According to ML-r2SCAN meta-GGA, the Sc-Os-Ga compound Sc3OsGa2 (space group Cmmm) has a 13 component of the elastic stiffness tensor in Voigt notation of 93 GPa.